TlLiPb<sub>2</sub>Br<sub>6</sub> (space group #146) / ML-r2SCAN+rVV10 / CBM effective mass: 1.11 m0